Estimates, from a fitted model

Columns: ML-estimated compression modulus [GPa]; ML-estimated highest zone-centre phonon frequency [cm⁻¹]; ML-estimated Debye θ [K]; ML-estimated Vickers hardness [gigapascals]; ML-estimated Young's modulus [GPa]
Mo2InRbS8: 17 513 180 1.6 22.5
Li5GeAs3: 38 408 360 4.4 68
Ba2OSb2Sr2: 40 258 210 2.4 60
Cr2GeO4 (Fddd, #70): 130 725 500 11 177
NiCdNaK3H8: 22 1475 320 1.9 39.1
AgRbSe2: 18 212 150 0.73 23.7
NdTi2Au: 90 238 230 3.6 84
Rb0.9Cs0.1Cl (Fm-3m, #225): 16 134 160 0.13 19.0
Os4YGe12: 150 292 350 7.7 186
Pt3Zr2N2F8: 69 782 260 5.6 79
Er2Zr4CN6 (P2_1/c, #14): 200 709 560 21 350
Sc2Cu2Ge4S13: 44 443 290 3.4 59
TmNi4Ga (P6/mmm): 150 316 350 6.2 170
Fe0.05Mn0.95: 130 319 430 6.3 188
Ho2Mg2FeH12: 67 1756 520 4.6 129
PdRhFeCr: 180 245 380 2.2 218
K1.6Na0.4MgC2O6: 55 1434 450 3.1 74
MoC: 350 591 760 23 546
RuRb2I6: 14 193 100 0.8 14.2
SrHo2Al2Ga2O10: 160 835 530 12 211
CeGePt3: 130 242 210 4.8 143
Mn0.4Fe1.6O3 (R-3c, #167): 200 653 550 9 196
MoN0.8342P0.0258 (Fm-3m, #225): 350 654 590 21 444
AlTi2V18C16: 240 733 760 16 365
Ir0.91Hf0.09O2: 300 777 420 16 249
GaZr3C2: 160 593 530 7.1 255
Pt3MnAl2: 190 319 280 5.1 178
SiTi3Ge1.98S0.02: 140 432 530 10 220
Gd2Al3.05Ge2.82Co0.18: 80 346 310 3.8 111
Be3As2: 80 602 500 6.0 130
Mn3In2(SiO4)3: 160 959 550 10 174
As2PtO6: 170 749 480 9 222